Values estimated by a neural network for real and hypothetical materials (not first-principles results).

ML-r²SCAN+rVV10 gives Ac2Bi8GaLa6Ni3 (P6_3/mmc) a plasma frequency of 1.5 eV. ML-DFT (r2SCAN) gives Ba2CuIn4Ga3 (P-4m2) a plasma frequency of 3.9 eV. ML-DFT-PBEsol predicts that AsN2Ti4 (Cmcm) has a bulk modulus of 210 GPa. ML-DFT (r2SCAN) gives the scandium(100) surface (Pm-3n) a work function of 3.2 eV. ML-r²SCAN+rVV10 predicts that amorphous Ge39Se25Te36 (remark: a learned potential made the glass) has a formation energy of 0.0 eV/atom. ML-DFT (r2SCAN) predicts that amorphous Y0.51Al0.37Si0.12OxNy (N/(N+O) = 0.56) (remark: a learned potential made the glass) has a static dielectric constant of 16. ML-DFT (r2SCAN) gives a crystalline Ir3Ag gate on amorphous Al2O3, with 4.5 O/nm² at the interface (remark: a learned potential made the glass; this method failed a lab check) an effective work function of 6.0 eV. ML-DFT (r2SCAN) gives strontium lanthanum gallate (P2_12_12_1) a mean lattice thermal conductivity with one isotope of each element at 300 K by the Boltzmann equation in r2SCAN of 2.5 W/(m K). ML-r²SCAN with HSE06 band edges gives 4H-SiC(0001) contacted by NbB (remark: this method failed a lab check) an electron barrier of 1.3 eV. ML-r²SCAN+U+rVV10 gives the (112) surface of CoCuMoO4 (I-4m2) an ionization potential of 5.5 eV. ML-DFT (r2SCAN) gives Ca4S5Y (Pm) a formation energy of -2.4 eV/atom. ML-hybrid DFT (HSE06) predicts that stannous selenide (P2_12_12_1) has an estimated band gap of 1.2 eV. ML-r²SCAN+rVV10 with HSE06 band edges gives Pd(001) in contact with LaGaO3(010) (orthorhombic perovskite structure) an electron barrier of 3.4 eV. ML-r²SCAN+U predicts that BaCaMnO8P2 (P-1) has a formation energy of -3.0 eV/atom. ML-r²SCAN+rVV10 with HSE06 band edges gives Ge replacing Si in Cu2SiTe3 (Cc) (remark: further charges may be stable) a transition level above valence band (0/-1) of 0.6 eV. ML-DFT (r2SCAN) gives silver fluosilicate (R3) a static dielectric constant of 6.5. ML-r²SCAN with HSE06 band edges gives Ir replacing Cd in ordered Cd0.25Zn0.75Te (P-43m) (remark: further charges may be stable) a transition level above valence band (+1/0) of 0.4 eV. ML-HSE06+SOC gives Si0.03125Ge0.96875/Si0.5Ge0.5 on Si0.93Ge0.07(110) (remark: this method failed a lab check) a hole barrier from the first layer into the second of 0.5 eV. ML-DFT (r2SCAN) gives crystalline Ba3Zr on amorphous ZrO2 with 7 O/nm² between them (remark: a learned potential made the glass; this method failed a lab check) an effective work function of 3.5 eV. ML-DFT (r2SCAN) predicts that a neutral Ti vacancy in Cu2TiSn (P63/mmc) (Ti-rich) has a formation energy of 1.4 eV. ML-DFT (r2SCAN) gives Mg3Pt2Sc3 (Cmm2) (remark: without LO-TO splitting) a highest zone-center phonon of 294 cm-1. ML-r²SCAN+U and HSE06 predicts that Ni2O5Sc2 (P-3) has an electronic permittivity of 4.3. ML-hybrid DFT (HSE06) predicts that Sc2MoN4 (P-1) has an estimated band gap of 2.1 eV. ML-hybrid DFT (HSE06) predicts that amorphous SiO2-TiO2-Al2O3 (38.6 mol% TiO2 and 17 mol% Al2O3, balance SiO2) (remark: a learned potential made the glass) has an estimated gap with tail states of 4.4 eV. ML-r²SCAN+U and HSE06 predicts that BaLaO4Tl (I4mm) has a static dielectric constant of 32. ML-DFT (r2SCAN) gives the MnPd4Sn(11-1) surface (C2/m) a work function of 4.4 eV. ML-r²SCAN+rVV10 predicts that cubic SiC2N4(100) on cubic ScSe(100) (remark: this method failed a lab check) has a work of separation of 1.3 J/m². ML-DFT (r2SCAN) predicts that Rh3Pd on amorphous Al2O3 with 7 O/nm² between them (remark: a learned potential made the glass) has a unrelaxed work of separation of 1.5 J/m². ML-RPBE gives the GaNi(10-10) surface (P6_3/mmc) an adsorption energy of H by RPBE of -0.3 eV. ML-DFT (r2SCAN) predicts that the Mn3O8Si8Ti21(011) surface (Immm) has an adsorption energy of F by r2SCAN of -2.7 eV. ML-DFT (r2SCAN) gives Hf2Sb (P63/mmc) a plasma frequency of 2.9 eV. ML-r²SCAN with HSE06 band edges gives the Ca self-interstitial in CaGeO5Si (C2/c) (at the chemical potential limit most favorable to the defect) (remark: further charges may be stable) a formation energy with Fermi level in mid gap of 4.6 eV.